These calculated values have been blurred a little, so none is exact

Formula & Symmetry & System & Method & Remark & Result \\
\hline
monoclinic ZrO2 & P21/c, No. 14 & Nb–vacancy defect pair (Nb(Zr)–Vac(O)) & approximate HSE06 & - & transition level below conduction band (+3/+2) 2 eV \\
cuprite Cu2O & - & Cl–Cl defect pair (Cl(O)–Cl(O)) & approximate HSE06 & - & binding energy (positive if they attract) (Fermi level at the valence band's top) -0.12 eV \\
α-quartz SiO2 & P3221 & Ga on Si's site next to interstitial Li & approximate HSE06 & Ga_Si–Li_i can rearrange into a lower defect & binding energy (positive if they attract) (between neutral defects) 6.86 eV \\
4H-SiC & - & As–B defect pair (As(Si)–B(C)) & approximate HSE06 & - & binding energy (positive if they attract) (As_Si(+1) + B_C(-1) → As_Si–B_C(0)) 1.25 eV \\
zincblende BN & - & C hopping between interstitial positions, q=0 & approximate r²SCAN & - & migration barrier (in all three dimensions) 2.13 eV \\
monoclinic HfO2 & - & Sn–H defect pair (Sn(Hf)–H(i)) & approximate HSE06 & - & binding energy (positive if they attract) (Fermi level at the host's own trapped hole's level) -0.2 eV \\
c-Si & - & Ga–Ga defect pair (Ga(Si)–Ga(Si)) & approximate HSE06 & - & binding energy (positive if they attract) (Ga_Si(-1) + Ga_Si(-1) + 2 h⁺ → Ga_Si–Ga_Si(0)) 0.62 eV \\
A-La2O3 & - & Sr–H defect pair (Sr(La)–H(i)) & approximate HSE06 & the host may rearrange around Sr_La–H_i(+1) & binding energy (positive if they attract) (Sr_La(0) + H_i(+1) → Sr_La–H_i(+1)) 0.15 eV \\
α-Al2O3 & R-3c, No. 167 & Si substituting for Al (Si(Al)) & approximate HSE06 & some electrons of Si_Al(-2) may be the host's own; some electrons of Si_Al(-3) may be the host's own & transition level above valence band (-2/-3) 8.5 eV \\
rhombohedral LaAlO3 & R-3c, No. 167 & aluminum–oxygen divacancy (Vac(Al)–Vac(O)) & approximate HSE06 & the host may rearrange around v_Al–v_O(+3); the host may rearrange around v_Al(+2); a lower state of v_Al(+2) may be missing & binding energy (positive if they attract) (Fermi level at the valence band's top) 0.99 eV \\
rutile SnO2 & P42/mnm & vacancy of O next to a vacancy of Sn & approximate HSE06 & v_O–v_Sn(+2) can rearrange into a lower defect; the host may rearrange around v_O–v_Sn(+2); a lower state of v_O–v_Sn(+2) may be missing; the host may rearrange around v_O–v_Sn(+1); v_O–v_Sn can rearrange into a lower defect & transition level above valence band (+2/+1) 1.17 eV \\
bixbyite In2O3 & Ia-3, No. 206 & Si–Zn defect pair (Si(In)–Zn(In)) & approximate HSE06 & - & transition level above valence band (+1/0) 1.24 eV \\